{"formula": "ScPtSb (scandium platinum antimonide)", "sg": "F-43m", "xc": "ML-HSE06 hybrid DFT", "electronic polarizability αe [Å³ per formula unit]": 12.3}
{"formula": "Y3Si3BiO12", "sg": "Pmc21", "xc": "ML-r2SCAN meta-GGA", "electronic polarizability αe [Å³ per formula unit]": 27.3}